Estimates from a network trained on simulations for materials that may not exist (not simulated directly)

LaSn3Hg6PS14 [Pm], (11-1) surface, from the bulk band edges
functional: ML-HSE06
ionization potential: 6.1 eV

YSb3O9 [P21/m], (10-1) surface, from the bulk band edges
functional: ML-r2SCAN
ionization potential: 7.5 eV

ScCo$_2$F$_9$ [C2, No. 5], (001) surface, from the bulk band edges
functional: ML-HSE06
ionization potential: 11.6 eV

Ba$_4$FeRuO$_8$ [Cmmm, No. 65], (010) surface, from the bulk band edges
functional: ML-HSE06
ionization potential: 3.7 eV

CrI$_2$ (chromium(II) iodide) [C2/m, No. 12], (001) surface, from the bulk band edges
functional: ML-r2SCAN+U+rVV10
ionization potential: 5.6 eV

Sr3BiSb3 [Pnma], (001) surface, from the bulk band edges
functional: ML-HSE06
ionization potential: 3.3 eV

CaMnAs [P4/nmm, No. 129], (111) surface, from the bulk band edges
functional: ML-r2SCAN
ionization potential: 3.3 eV

La$_3$AgSnSe$_7$ [P6$_3$, No. 173], (11$\bar{2}$0) surface, from the bulk band edges
functional: ML-HSE06
ionization potential: 5.0 eV

Ho2Mg(SO4)2(TeO3)2 [P-1], (103) surface, from the bulk band edges
functional: ML-HSE06
remark: 4f levels left out
ionization potential: 8.3 eV

C$_6$H$_6$MgN$_8$O$_4$ [P2$_1$/c, No. 14], (10$\bar{1}$) surface, from the bulk band edges
functional: ML-HSE06
ionization potential: 7.7 eV

Li$_3$BS$_3$ (lithium orthothioborate) [P2$_1$/c, No. 14], (100) surface, from the bulk band edges
functional: ML-r2SCAN+rVV10
ionization potential: 5.6 eV

Zn2Cd2B6SeO12 [P-1], (010) surface, from the bulk band edges
functional: ML-HSE06
ionization potential: 7.5 eV

Rb$_2$HfO$_3$ [Cmcm, No. 63], (021) surface, from the bulk band edges
functional: ML-HSE06
ionization potential: 4.6 eV

Ac2Ga4O9 [Pbam], (001) surface, from the bulk band edges
functional: ML-r2SCAN
ionization potential: 5.6 eV

PbC$_2$O$_2$N$_2$ [R$\bar{3}$c, No. 167], (10$\bar{1}$10) surface, from the bulk band edges
functional: ML-HSE06
ionization potential: 7.0 eV

Li$_2$SrO$_2$ [P$\bar{1}$, No. 2], (010) surface, from the bulk band edges
functional: ML-HSE06
ionization potential: 4.5 eV